Estimates, from a fitted model

For each compound: ML-estimated lattice constant c [Å]; ML-estimated atomic volume [Å³]; ML-estimated thermal conductivity λ [W/(m K)]; ML-estimated linear thermal expansion coefficient [10⁻⁶/K]
P4/mbm Mg2Si2GeIr5 is 4.14 14.02 23 9.6
EuOCu (No. 186) is 7.8 17.13 2.6 14.2
Er2Pt2Pb (No. 127) is 4.15 21.6 22 12.3
LiNiBiO3 (No. 174) is 6.0 12.58 1.9 14.0
Sm2Ga9Rh5 (No. 139) is 7.6 16.50 17 12.4
I4/mmm Sr2Al2Fe2As4S is 13.9 21.5 2.4 13.3
Na2TiSi3O9 (No. 176) is 9.5 11.94 3.0 9.9
P63/mcm Sc5In3 is 5.8 23.5 3.0 13.9